Estimated by a model fitted to DFT

With ML-r2SCAN+rVV10, we obtain for In(101) on LaGaO3(100) (orthorhombic perovskite structure) (remark: this method failed a lab check: a work of adhesion's change between two substrates) a W_sep of 0.91 J m-2. Calculations on P63/mcm Sc5Si3(10-10) on I4mm BaSrTi2O6(100) [perovskite (110)] with ML-r2SCAN+rVV10 (remark: this method failed a lab check: work of separation) yield a W_sep of 2.55 J m-2. Calculations on tetragonal AlInP2(100) [zincblende (110)] on cubic LiBr(100) with ML-r2SCAN+rVV10 yield a W_sep of 0.45 J m-2. With ML-r2SCAN+rVV10, we obtain for Cmcm ZrSi(010) on P4/nmm SnO(001) (remark: this method failed a lab check: work of separation) a W_sep of 1.36 J m-2. Calculations on bcc V(111) on tetragonal ZrO2(101) with ML-r2SCAN+rVV10 (remark: this method failed a lab check: work of separation) yield a W_sep of 2.38 J m-2. Calculations on CuAu(101)/MoC(10−10) (tungsten carbide type) with ML-r2SCAN+rVV10 (remark: this method has passed no lab check, and failed one on pairs that react) yield a W_sep of 2.95 J m-2. Calculations on P6/mmm LaCu2(0001) on P63/mmc Ru(10-10) with ML-r2SCAN+rVV10 yield a W_sep of 3.53 J m-2. Calculations on cubic NbO(100) on tetragonal CuAu(101) with ML-r2SCAN+rVV10 yield a W_sep of 3.05 J m-2. Calculations on monoclinic TaSb2(20-1) on tetragonal InBi(102) with ML-r2SCAN+rVV10 yield a W_sep of 0.8 J m-2. Calculations on tetragonal CdSnAs2(100) on tetragonal Ba3In2O6(001) with ML-r2SCAN+rVV10 yield a W_sep of 0.53 J m-2. Calculations on cubic V3Sn(100) on γ-Sr2GeSe4(010) with ML-r2SCAN+rVV10 (remark: this method failed a lab check: work of separation) yield a W_sep of 1.6 J m-2. With ML-r2SCAN+rVV10, we obtain for Cmcm ZrSi(001) on P4/mmm PdHg(101) a W_sep of 2.65 J m-2.